* MgFeCoAgF10 [P1, no. 1], temp. 300 K: ML-r2SCAN+U four-phonon percentage of the total scattering rate of heat-carrying phonons 14
* LiV(SO4)2 [P21/m, no. 11], temp. 300 K: ML-r2SCAN+U four-phonon percentage of the total scattering rate of heat-carrying phonons 21
* PtO2 [Pnma, no. 62], temp. 300 K: ML-r2SCAN four-phonon percentage of the total scattering rate of heat-carrying phonons 2.9
* Tb3CuSnO7 [P63, no. 173], temp. 300 K: ML-r2SCAN four-phonon percentage of the total scattering rate of heat-carrying phonons 11
* Sr7Sn(AlO3)6 [R-3, no. 148], temp. 300 K: ML-r2SCAN four-phonon percentage of the total scattering rate of heat-carrying phonons 16
* monoclinic PrNbO4, temp. 300 K: ML-r2SCAN four-phonon percentage of the total scattering rate of heat-carrying phonons 10
* Ra2Bi2O5 [P21/c], at 300 K: ML-r2SCAN four-phonon percentage of the total scattering rate of heat-carrying phonons 16
* CsTl2TaO4 [Imm2, no. 44], temp. 300 K: ML-r2SCAN four-phonon percentage of the total scattering rate of heat-carrying phonons 26